Surrogate-model predictions

With estimated HSE06, we obtain for substitutional C on the O site and an interstitial Cu atom side by side in β-Ga2O3 a binding energy (positive if they attract) (C_O(+4) + Cu_i(+1) → C_O–Cu_i(+5)) of -0.91 eV. Calculations on interstitial Li next to interstitial Li in α-quartz SiO2 with ML-estimated HSE06 yield a stabilization energy of the pair in Li_i(-1) + Li_i(+1) → Li_i–Li_i(0) of 2.42 eV.